Estimates from a network trained on simulations

[ML-r2SCAN+rVV10] amorphous Ta47Ti34Nb19 oxide (remark: a learned potential made the glass): mass density = 5.9 g/cm^3
[ML-r2SCAN+rVV10] Hf22.3Zr6Ti5O66.7 glass (remark: a learned potential made the glass): mass density = 8.0 g/cm^3
[ML-r2SCAN+rVV10] LaSnSe glass (atomic ratio La:Sn:Se = 16:13:71) (remark: a learned potential made the glass): mass density = 5.2 g/cm^3
[ML-r2SCAN+rVV10] InSbSe glass (atomic ratio In:Sb:Se = 14:29:57) (remark: a learned potential made the glass): mass density = 5.4 g/cm^3
[ML-r2SCAN+rVV10] La19.8Ti11.7Si2.6Hf2.6O63.4 glass (remark: a learned potential made the glass): mass density = 5.6 g/cm^3
[ML-r2SCAN+rVV10] Si–Zr–O–N glass (21.3 at.% Si, 13 at.% Zr, 59.8 at.% O and 5.9 at.% N) (remark: a learned potential made the glass): mass density = 3.5 g/cm^3
[ML-r2SCAN+rVV10] AgInSe glass (atomic ratio Ag:In:Se = 12:10:78) (remark: a learned potential made the glass): mass density = 5.3 g/cm^3
[ML-DFT (r2SCAN)] glassy MoMgAl (atomic ratio Mo:Mg:Al = 51:37:12) (remark: a learned potential made the glass): mass density = 5.6 g/cm^3